Estimated by a model fitted to DFT

β-Ga2O3, Al atom occupying a Ga site paired with N substituting for O by ML-estimated HSE06 -> pair binding energy at total charge +5 -0.53 eV
theta-Al2O3 [C2/m], 1NN complex of Ge substituting for Al with the C-on-O substitution by estimated HSE06 -> E_B (neutral) 3.69 eV
anatase TiO2, substitutional carbon on the oxygen sublattice next to zinc in place of one titanium atom by ML-estimated HSE06 -> fixed-charge binding energy (q = +2) 1.93 eV
monoclinic HfO2 [P21/c], complex of an arsenic atom occupying a hafnium site and a C_O substitution by ML-estimated HSE06 -> binding energy (positive if they attract) (As_Hf(+1) + C_O(+6) → As_Hf–C_O(+7)) -0.74 eV